Output of a DFT surrogate (not calculations):

When the Pd(111) (Fm-3m)/CaSe(100) (Fm-3m) contact is calculated with ML-r²SCAN+rVV10 with HSE06 band edges (remark: this method failed a lab check), the electron Schottky barrier is 1.21 eV.
We ran ML-r²SCAN+rVV10 with HSE06 band edges on Zr(0001) on SnO2(101) (rutile structure) and found that its electron Schottky barrier is -0.23 eV.
When orthorhombic Rh7Cu5Be10 (space group Amm2, #38) is calculated with ML-HSE06, the predicted band gap Eg is 0.00 eV.
We ran an ML model of a dielectric-dependent hybrid with spin–orbit coupling on the K0.5Na0.5TaO3/PbSnO3 heterojunction, coherently strained to (001)-oriented LSAT (remark: this method failed a lab check) and found that its valence band lineup (K0.5Na0.5TaO3 measured from PbSnO3) is -0.82 eV.